# Surrogate-model predictions for materials that may not exist

ML-r2SCAN+rVV10 run on InN(11-20) [P63mc] on HfZrO4(101) [P-1] [baddeleyite (-101)] (remark: this method failed a lab check) finished: work of separation = 1.77 J/m2
ML-r2SCAN meta-GGA run on Mg2Ta3Ti4As3O20 (space group #1), (100)-oriented surface, from the bulk band edges finished: valence band maximum below the vacuum level = 4.70 eV